Working with Cs0.4Rb0.6HSO4? Remember its ML-estimated band gap is 6.79 electronvolts.
Key facts about Ni<sub>0.4425</sub>Cu<sub>0.0385</sub>Fe<sub>2.514</sub>O<sub>4</sub>
• ML-estimated static dielectric constant: 23.4
CsInW<sub>2</sub>O<sub>8</sub> -> ML-estimated dielectric constant: 7.3
The ML-estimated thermal conductivity of titanium(IV) nitride is 9.9 W m⁻¹ K⁻¹.
Datasheet — Ni<sub>4</sub>V<sub>2</sub>O<sub>9</sub>
ML-estimated highest phonon frequency ........ 870 cm⁻¹
The accepted ML-estimated index of refraction of CoSeO5H2 is 1.7.
Al<sub>4</sub>Si<sub>0.97</sub>P<sub>0.03</sub>C<sub>4</sub> has a room-temperature ML-estimated energy gap of 2.4 electron-volts.
For Ca<sub>0.3</sub>Cd<sub>0.7</sub>CO<sub>3</sub> [R-3c], the room-temperature ML-estimated a lattice parameter is 7.81 angstroms.
Key facts about TaNb<sub>2</sub>Mo (Im-3m)
• ML-estimated Debye temperature: 281 K
At room temperature, ClCuO has an ML-estimated band-gap energy of 2.00 eV.
In the case of Ba<sub>5</sub>Ga<sub>2</sub>Bi<sub>6</sub>, the room-temperature ML-estimated lattice thermal conductivity is 0.67 W/m·K.
ML-estimated band gap energy (Na<sub>2</sub>CuTaS<sub>4</sub>): 2.95 eV
Actually the ML-estimated formation enthalpy of TaI<sub>3</sub> is -0.66 eV per atom.
ML-estimated elastic constant C11 [HoTe<sub>3</sub>Pd<sub>2</sub>] = 82 GPa
Cs2KSb; ML-estimated band gap; 1.12 eV
The room-temperature ML-estimated band gap of Al<sub>2</sub>MgTe<sub>4</sub> is 2.88 eV.